ML-r2SCAN meta-GGA predicts that Ca2MgGe2O7 (space group P-6m2) has a hole polaron mass of 8.8 m_e.